# Estimates from a network trained on simulations

ML-r2SCAN+rVV10 run on Fe (110)/Ta-ended TaN (10−12) (tungsten carbide structure) interface (remark: this method failed a lab check) finished: work of separation = 4.27 J/m²
ML-HSE06 + SOC run on interface of Hg0.5625Cd0.3125Mg0.125Te with CdTe (substrate: Cd0.1875Mg0.8125Te(001)) (remark: this method failed a lab check) finished: hole barrier from the first layer into the second = 0.21 eV
ML-DFT-PBEsol run on NiOs2Al3 in P-62m, no. 189 finished: resistivity at 300 K = 10.2 μΩ cm
ML-r2SCAN with HSE06 band edges run on zinc silicon nitride (ZnSiN2) in Pna21, no. 33, lithium dopant on a zinc site (Li(Zn)), at the allowed chemical potentials that minimize its formation energy (remark: further charges may be stable) finished: formation energy with Fermi level in mid gap = 0.62 eV